Estimates for ideal, clean interfaces

formula & method & work of separation [J/m^2] \\
\hline
YAlO3(001)/BaAu2P4(001) stack & estimated r²SCAN+rVV10 & 0.81 \\